# Properties predicted by machine learning for real and hypothetical materials (not first-principles results)

GdSSr [P4/nmm] / ML-r2SCAN meta-GGA / E_coh: 4.4 eV per atom
Ge5MoW2 [P63/mmc] / ML-r2SCAN meta-GGA / E_coh: 5.0 eV per atom
FrRbS3Sn [Pbca] / ML-r²SCAN+rVV10 / E_coh: 3.5 eV per atom
Ca5Mg8Mn2Zn7 [Immm] / ML-r2SCAN meta-GGA / E_coh: 2.0 eV per atom
Fe5Mn8Si7Zr2 [P63/mmc] / ML-r2SCAN meta-GGA / E_coh: 4.6 eV per atom
ordered MgScAs3.5P0.5 [Imm2] / ML-r2SCAN meta-GGA / E_coh: 3.6 eV per atom
Fe2O4Pt [P42/mbc] / ML-r2SCAN meta-GGA / E_coh: 5.0 eV per atom
IrPdSb6 [C2/m] / ML-r²SCAN+rVV10 / E_coh: 3.9 eV per atom